Machine-learning estimates, not calculations

ML-predicted HSE06 predicts that Re in interstitial configuration in the 0 charge state in monoclinic HfO2 has an activation energy for migration of 2.71 eV.